# Approximate values from a learned model for known or invented materials

compound  space group  theory  predicted minimum direct band gap [eV]
orthorhombic Sn$_2$KCsO$_3$  #57  ML-HSE06 hybrid DFT  2.78